Surrogate-model predictions

Calculations on Nb on the Al site beside La replacing an Al atom in α-Al2O3 with ML-predicted HSE06 (remark: shallow levels aren't counted) yield a transition level above valence band (+3/+2) of 0.14 eV. Calculations on the first-neighbour pair formed by substitutional Cl on the Ge site and Si on the Ge sublattice in germanium with ML-HSE06 yield a binding energy (positive if they attract) (Cl_Ge(0) + Si_Ge(0) → Cl_Ge–Si_Ge(0)) of 0.27 eV.